Rough figures, taken from calculations and perturbed at random.

Density functional theory with approximate DFT-r2SCAN puts the E(d = 5.03 Å) − E(nearest pair) for q = +4 (lowest found) for an oxygen divacancy in baddeleyite (zirconia) at 0.29 eV.
The predicted binding energy Eb (positive if bound) for EF at midgap for Hf on Al's site next to O on N's site in wurtzite AlN (P63mc), using approximate DFT-HSE06, is about -0.8 eV.
In approximate DFT-HSE06, the (1+/3-) thermodynamic transition level above the valence band edge associated with hydrogen at an interstitial site adjacent to a titanium vacancy defect in rutile titanium dioxide (remark: sensitive to the host's soft mode; the host may rearrange around v_Ti–H_i(+1)) is 0.68 eV.
For the E_seg relative to the bulk for C_Ge on the film side of the a-Ti₀.₃₃(Si,Ge)0.67/Si₀.₅Ge₀.₅ interface (site 9, coordinated by 7 Ti and 1 Si, sample 2), the approximate r2SCAN (VASP, relaxed) value is -0.1 eV.
Q: What is the approximate DFT-HSE06 metastable (0/1-) thermodynamic transition level below the conduction band edge for Mg on Al's site next to interstitial Cu in alpha-Al2O3 (R-3c) (remark: Mg_Al–Cu_i can rearrange into a lower defect)? A: about 0.20 eV.
The approximate DFT-r2SCAN value of the dopant energy at the interface relative to that in bulk In₀.₅Al₀.₅As for the O-on-As or O-on-P substitutional defect at the interface of In₀.₅Al₀.₅As on (001) InP (at a coverage of 1.43 × 10¹⁴ atoms cm⁻²) is 0.47 eV.
With approximate HSE06 + spin-orbit coupling, the CBO (GaAs₀.₇₅Sb₀.₂₅ − In₀.₀₆₂₅Ga₀.₉₃₇₅As₀.₆₈₇₅P₀.₃₁₂₅) for an In₀.₀₆₂₅Ga₀.₉₃₇₅As₀.₆₈₇₅P₀.₃₁₂₅/GaAsSb (Sb fraction 0.25) heterostructure (substrate: GaAs(001)) is -0.30 eV.
[approximate r2SCAN+rVV10 with HSE06 band edges] The hole injection barrier for MgCu2-type ZrW₂(111) on a rhombohedral MoS₂(0001) substrate (remark: this method failed a lab check: a barrier's change between two metals on one substrate) is about 0.84 eV.
Approximate DFT-r2SCAN binding energy of the solute-vacancy pair (positive when bound) for Sn migration by the vacancy mechanism in Ag (Fm-3m, fcc, on Ag's site, paired with a vacancy of Ag): about 0.27 eV.
The entry for 1L-MoSi₂N₄/1L-MoSTe records the approximate r2SCAN+rVV10 with HSE06 band edges CBO (MoSi₂N₄ − MoSTe) as about -0.65 eV.
Evaluating the average segregation energy per defect for a Σ13(134) GB in Ir with B_i (site 3) + F_Ir (roomy site) + N_Ir (tight site) with approximate r2SCAN (Ansatz, on a learned potential's structure, mesh ang: 24) gives -1.96 eV.
The approximate DFT-r2SCAN ideal work of separation with unrelaxed surfaces for the Ru₃Al/Al₂O₃ interface (remark: a learned potential made the glass) is 1.8 J m-2.
